Machine-learning estimates, not calculations

compound; functional; remark; result
Pb(001) on ZrSi(111) (FeB structure); ML-r2SCAN+rVV10; this method has passed no lab check, and failed one on pairs that react; separation work 1.38 J/m^2
Pd(100) covered by TiSb2(101); ML-r2SCAN+rVV10; -; ideal work of separation (W_sep) 3.57 J/m^2
interface between Rh(111) and orthorhombic perovskite-structured LaInO3(010); ML-r2SCAN+rVV10; this method failed a lab check: a work of adhesion's change between two substrates; separation work 2.17 J/m^2
P6/mmm TaB2(10-11) on P-6m2 LiPd(0001); ML-r2SCAN+rVV10; -; ideal work of separation (W_sep) 2.84 J/m^2
Fm-3m GeTe(110) on Imma Zn2SnO4(010) [spinel (110)]; ML-r2SCAN+rVV10; -; ideal work of separation (W_sep) 1.4 J/m^2
CdCl2(0001) covered by MgPSe3(0001); ML-r2SCAN+rVV10; -; ideal work of separation (W_sep) 0.21 J/m^2
PbSe(100) covered by β-Co(100); ML-r2SCAN+rVV10; this method failed a lab check: work of separation; ideal work of separation (W_sep) 1.68 J/m^2
I4/mcm Ir3Si(001) on Pnma NdRhO3(100); ML-r2SCAN+rVV10; this method failed a lab check: work of separation; ideal work of separation (W_sep) 3.11 J/m^2
Pm-3m CoAl(110) on I-43d Sc4C3(110); ML-r2SCAN+rVV10; this method failed a lab check: work of separation; ideal work of separation (W_sep) 2.49 J/m^2
Pd(100) covered by TaP(103); ML-r2SCAN+rVV10; -; ideal work of separation (W_sep) 3.82 J/m^2
MgO2H2(0001) covered by B6As(0001); ML-r2SCAN+rVV10; -; ideal work of separation (W_sep) 0.37 J/m^2
BaMoO3(111) covered by Pt2B(0001); ML-r2SCAN+rVV10; -; ideal work of separation (W_sep) 3.35 J/m^2
I4/mmm MoSi2(001) on I4/m Nb4N5(001); ML-r2SCAN+rVV10; -; ideal work of separation (W_sep) 3.31 J/m^2
Au(001) on Zr-ended SrZrO3(101) (orthorhombic perovskite structure); ML-r2SCAN+rVV10; this method failed a lab check: a work of adhesion's change between two substrates; separation work 1.12 J/m^2
Ti3Al(10-10) covered by NbRu(101); ML-r2SCAN+rVV10; -; ideal work of separation (W_sep) 4.36 J/m^2
Cmcm ZrGe2(021) on I41/amd Sn(110); ML-r2SCAN+rVV10; -; ideal work of separation (W_sep) 1.37 J/m^2
Y4C5(010) covered by NbSi2(0001); ML-r2SCAN+rVV10; -; ideal work of separation (W_sep) 2.99 J/m^2
Nb(110) covered by Pd7Se4(110); ML-r2SCAN+rVV10; -; ideal work of separation (W_sep) 3.94 J/m^2
GeSb2Te4(0001) covered by CuAl2(101); ML-r2SCAN+rVV10; this method failed a lab check: work of separation; ideal work of separation (W_sep) 0.64 J/m^2
Fm-3m Pd(100) on Pm-3m Pd3Sn(111); ML-r2SCAN+rVV10; -; ideal work of separation (W_sep) 3.22 J/m^2
NiGe(001) covered by Fe2B(101); ML-r2SCAN+rVV10; -; ideal work of separation (W_sep) 3.29 J/m^2
P4/mbm V3B2(110) on P63/mmc Ti2GaC(0001); ML-r2SCAN+rVV10; -; ideal work of separation (W_sep) 5.42 J/m^2
YVO4(100) covered by CaO2H2(0001); ML-r2SCAN+rVV10; -; ideal work of separation (W_sep) 0.42 J/m^2
Pd4Se(100) covered by Cr3C2(001); ML-r2SCAN+rVV10; -; ideal work of separation (W_sep) 4.43 J/m^2
C2/m TaSb2(10-1) on Pm-3m ThTe(111); ML-r2SCAN+rVV10; -; ideal work of separation (W_sep) 2.33 J/m^2
LaSe(100) covered by MgAg(110); ML-r2SCAN+rVV10; -; ideal work of separation (W_sep) 1.04 J/m^2
MgAu(110) covered by NiGe(001); ML-r2SCAN+rVV10; -; ideal work of separation (W_sep) 1.98 J/m^2
I4/mmm TiAl3(101) on Cmc21 K2S3(110); ML-r2SCAN+rVV10; this method failed a lab check: work of separation; ideal work of separation (W_sep) 1.33 J/m^2
Ag(001) on IrO2(110) (rutile structure); ML-r2SCAN+rVV10; this method has passed no lab check, and failed one on pairs that react; separation work 1.82 J/m^2
Tc(0001) covered by ThSe(100); ML-r2SCAN+rVV10; -; ideal work of separation (W_sep) 2.65 J/m^2
Mo(111) covered by MgAg(111); ML-r2SCAN+rVV10; -; ideal work of separation (W_sep) 3.69 J/m^2
RuTe2(111) covered by YIr2(111); ML-r2SCAN+rVV10; this method failed a lab check: work of separation; ideal work of separation (W_sep) 2.9 J/m^2